Machine-learning estimates, not calculations

Pd_i migration in β-Ga2O3 (#12) (neutral charge state) was studied in ML-HSE06, where its migration barrier equals 0.3 eV.
Cu on Si's site next to interstitial Fe in 4H-SiC (P63mc) was studied in ML-estimated HSE06, where its association energy for neutral defects (positive means attraction) equals 3.65 eV.
The fluorine–selenium complex (F_i–Se_O) in baddeleyite-type HfO2 was studied in ML-HSE06 (remark: shallow levels aren't counted), where its (+6/+5) CTL above the VBM equals 0.15 eV.
Within ML-HSE06, the chlorine–boron complex (Cl_O–B_Zr) in monoclinic ZrO2 (#14) (remark: shallow levels aren't counted) is found to have a (0/−1) CTL above the VBM of 4.92 eV.
The lithium–vacancy complex (Li_i–V_Zr) in HfZrO4 (#7) (long-range-ordered alloy) was studied in surrogate HSE06 (remark: shallow levels aren't counted), where its (−1/−3) CTL above the VBM equals 1.7 eV.
Within ML-predicted HSE06, N_i migration in θ-Al2O3 (#12) (1+ charge state) is found to have a migration barrier of 1.8 eV.